# Learned estimates of DFT results for materials that may not exist (not first-principles results)

Compound; Symmetry; System; Functional; Result
orthorhombic TiNb2SnPb4O13; C2221; temperature: 300; ML-DFT-r2SCAN; mean lattice thermal conductivity with one isotope of each element at 300 K by the Boltzmann equation in r2SCAN 1.06 W/(m K)
Na2Ca2Si5O13; P-1; -; ML-DFT-r2SCAN; mean lattice thermal conductivity with one isotope of each element at 300 K by the Boltzmann equation in r2SCAN 1.84 W/(m K)
C9H18N2O3S; P3; at 300 K; ML-r²SCAN+rVV10; isotopically pure lattice thermal conductivity 1.56 W/(m K)
orthorhombic Ga5P3Te2S; Pmm2; temperature: 300 K; ML-DFT-r2SCAN; isotopically pure lattice thermal conductivity 12.6 W/(m K)
monoclinic BaSrLuBiTe6; P21; temperature: 300; ML-DFT-r2SCAN; mean lattice thermal conductivity with one isotope of each element at 300 K by the Boltzmann equation in r2SCAN 0.52 W/(m K)
KBiTi2O6; I4mm; at 300 K; ML-DFT-r2SCAN; isotopically pure lattice thermal conductivity 2.58 W/(m K)
triclinic Na3Mn4Ga3Pd2O18; P1; temperature: 300 K; ML-r²SCAN+U; isotopically pure lattice thermal conductivity 10.1 W/(m K)
Er2HfS5; C2/m; -; ML-r²SCAN+rVV10; mean lattice thermal conductivity with one isotope of each element at 300 K by the Boltzmann equation in r2SCAN 5.1 W/(m K)
Ca3SnSe4; R-3m; temperature: 300; ML-r²SCAN+rVV10; mean lattice thermal conductivity with one isotope of each element at 300 K by the Boltzmann equation in r2SCAN 2.11 W/(m K)
tetragonal ordered ZnS0.2Se0.8; I-4m2; temperature: 300 K; ML-DFT-r2SCAN; isotopically pure lattice thermal conductivity 14.9 W/(m K)
orthorhombic Ga6ThTe8; Ama2; temperature: 300 K; ML-r²SCAN+rVV10; isotopically pure lattice thermal conductivity 1.40 W/(m K)
NiTi(PO4)2; P21/c; at 300 K; ML-DFT-r2SCAN; isotopically pure lattice thermal conductivity 6.0 W/(m K)